At the ML-HSE06 hybrid DFT level, Mg8Te3Se3I4 (I-4m2, No. 119) shows an estimated band gap E_g of 3.1 eV. According to ML-HSE06 hybrid DFT, CsYCu2OI4 (C2/m, No. 12) has an estimated band gap E_g of 3.1 eV. At the ML-HSE06 hybrid DFT level, BaMg2V2O8 (I4_1/acd, No. 142) shows an estimated band gap E_g of 5.1 eV. At the ML-HSE06 hybrid DFT level, K3TcRu2S8O4 (I-4m2, No. 119) shows an estimated band gap E_g of 1.9 eV. According to ML-HSE06 hybrid DFT, Rb2In2As2O (P23) has an estimated band gap E_g of 1.4 eV. At the ML-HSE06 hybrid DFT level, Zr2TiV3Re3Os (P1, No. 1) shows an estimated band gap E_g of 0.0 eV. At the ML-HSE06+D3 level, PtGeO3 (R-3, No. 148) shows an estimated band gap E_g of 2.4 eV. According to ML-G0W0 with spin-orbit coupling, NaZn3Pd(VO4)3 (C2/c) has an estimated band gap E_g of 2.8 eV. At the ML-HSE06 hybrid DFT level, AgSbAsO6 (C2/c, No. 15) shows an estimated band gap E_g of 1.9 eV. At the ML-HSE06 hybrid DFT level, Zr2(AsO4)2(SO4) (Pc, No. 7) shows an estimated band gap E_g of 6.3 eV. At the ML-GW (G0W0@HSE06) level, AgTi6S12 (C2/m, No. 12) shows an estimated band gap E_g of 0.2 eV. According to ML-HSE06 hybrid DFT, YAlSiO5 (P1, No. 1) has an estimated band gap E_g of 6.6 eV. According to ML-DD-r2SCANH with spin-orbit coupling, Gd4GaAgH8S4 (C2/c, No. 15) has an estimated band gap E_g of 2.8 eV. At the ML-HSE06 hybrid DFT level, Hf3CdSn2Te2 (R3, No. 146) shows an estimated band gap E_g of 0.0 eV. According to ML-HSE06 hybrid DFT, NaBe3BO5 (P2_1, No. 4) has an estimated band gap E_g of 7.9 eV. At the ML model of an optimally tuned hybrid with spin-orbit coupling level, Co3SbS4 (Pmn2_1, No. 31) shows an estimated band gap E_g of 1.0 eV. At the ML-HSE06 hybrid DFT level, Ag2TcBr6 (R-3) shows an estimated band gap E_g of 2.1 eV. According to ML-HSE06 hybrid DFT, C7H8ClNO (P21/c) has an estimated band gap E_g of 4.0 eV. At the ML-evGW0 level, MgAlON (Pca2_1, No. 29) shows an estimated band gap E_g of 5.7 eV. At the ML-HSE06 hybrid DFT level, Sr2ZnBiAs (P2_1/c, No. 14) shows an estimated band gap E_g of 0.7 eV. At the ML-PBE0 level, KV3GeI4O20 (P-1, No. 2) shows an estimated band gap E_g of 4.6 eV. At the ML-HSE06 hybrid DFT level, Ca2ScTaO6 (P21/c) shows an estimated band gap E_g of 5.5 eV. According to ML-HSE06 hybrid DFT, LuPuO4 (P4/mmm) has an estimated band gap E_g of 1.5 eV. According to ML-GW (G0W0@r2SCAN), Li2SrSiSe4 (Pc, No. 7) has an estimated band gap E_g of 4.4 eV. According to ML-HSE06 hybrid DFT, C13H16AgClB2 (P-1, No. 2) has an estimated band gap E_g of 4.5 eV. At the ML-HSE06 hybrid DFT level, NbV2Al (P4/mmm) shows an estimated band gap E_g of 0.0 eV. According to ML-GW (G0W0@r2SCAN), AlSi3N5 (Fm-3m) has an estimated band gap E_g of 5.1 eV. At the ML-HSE06 hybrid DFT level, Ti3SnS4O20 (C2/c) shows an estimated band gap E_g of 4.2 eV. According to ML-HSE06 hybrid DFT, Be3Ga4N6 (P6_3/mmc, No. 194) has an estimated band gap E_g of 2.9 eV. At the ML-HSE06 hybrid DFT level, Bi8Se3 (R-3m, No. 166) shows an estimated band gap E_g of 0.0 eV. According to ML-GW (G0W0@r2SCAN), Fe2Se3S (Pm) has an estimated band gap E_g of 1.0 eV. According to ML-HSE06 hybrid DFT, BaTiS3 (P63/mmc) has an estimated band gap E_g of 0.0 eV.